* BaMgGe<sub>2</sub>O<sub>6</sub> in No. 15, at T = 300 K: ML-r²SCAN isotopically pure κ<sub>ph</sub> 4.1 W m⁻¹ K⁻¹
* ZrSe<sub>2</sub> (0001) [P-3m1]/GaAs (111)A [F-43m] heterostructure, coincidence cell 2: ML-r2SCAN+rVV10 with HSE06 band edges band offset VBM(ZrSe<sub>2</sub>) − VBM(GaAs) -0.50 eV
* glassy silicon aluminum oxynitride (Si<sub>0.93</sub>Al<sub>0.07</sub>O<sub>1.174</sub>N<sub>0.527</sub>): ML-HSE (remark: a learned potential made the glass) estimated bandgap with tail states 4.80 eV
* glassy Al<sub>0.62</sub>Pb<sub>0.38</sub>O<sub>x</sub>: ML-r2SCAN+rVV10 (remark: a learned potential made the glass) Young's modulus of elasticity 63 GPa
* La2YP2 in P4/mbm, (110) surface: ML-r2SCAN+rVV10 E<sub>surf</sub> 1.20 J/m²
* Mn<sub>2</sub>IrAl in No. 119: ML-r²SCAN estimated bandgap energy 0.00 eV
* Ni<sub>9</sub>Al in No. 123, (103) surface: ML-r²SCAN E<sub>surf</sub> 2.27 J/m²
* K3RbNa2Cr2F12 in Pmma: ML-r2SCAN+U formation energy per atom -3.13 eV per atom